Rough figures, taken from calculations and perturbed at random.

What does approximate r²SCAN+rVV10 with HSE06 band edges give for the conduction-band edge of MoSe₂ above that of HfNCl of a bilayer with MoSe₂ on top of HfNCl? 0.14 eV.
Entry for a bilayer with WSeS on top of PtTeSe: approximate r²SCAN+rVV10 with HSE06 band edges conduction-band edge of WSeS above that of PtTeSe = 0.3 eV.
The short answer is that the approximate r²SCAN+rVV10 with HSE06 band edges conduction-band edge of LaOCl above that of PdS₂ for a bilayer with LaOCl on top of PdS₂ is 2.05 eV.
For the conduction-band edge of Mo₀.₅W₀.₅Te₂ above that of WSe₂ of a bilayer with MoₓW₁₋ₓTe₂ (x = 0.5) on top of WSe₂, approximate r²SCAN+rVV10 with HSE06 band edges yields about -0.14 eV.
With the approximate r²SCAN+rVV10 with HSE06 band edges functional, the conduction-band edge of Bi₂Se₃ above that of antimonene for a bilayer with Bi₂Se₃ on top of antimonene (remark: unreliable, as it has next to no gap) works out to -1.9 eV.
Evaluating the conduction-band edge of BiTeBr above that of WSeS for a bilayer with BiTeBr on top of WSeS with approximate r²SCAN+rVV10 with HSE06 band edges gives about -0.86 eV.
The approximate r²SCAN+rVV10 with HSE06 band edges conduction-band edge of LaOBr above that of SnS for a bilayer with LaOBr on top of SnS is about 0.49 eV.
